Estimates, from a fitted model

Columns: ML-estimated high-frequency dielectric constant; ML-estimated melting point [K]
Sm0.1Y0.9PO4: 3.05, 1900
FeC0.08Si0.92: 29.7, 1600
V7Si6S24: 7.4, 1200
MnBi0.3Sb1.7Te4: 29.9, 890
CaAg2SnS4 [P31]: 6.1, 1100
ordered MgHgFe6O11 [R-3m, no. 166]: 5.4, 1500
bromine(I) fluoride (BrF): 3.67, 250
Sn5Te4I2S12: 7.6, 800
rubidium copper trifluoride (RbCuF3): 2.64, 1100
TlAgS2: 7.9, 880
SmTaS4: 8.8, 1600
PrCo2F7: 2.30, 1200
NdGd3Nb4O16: 4.62, 1900
Ga2FeTe4: 10.0, 1100
Mn0.1Ne0.9: 1.78, 54
rhodium bromide (RhBr3): 6.1, 730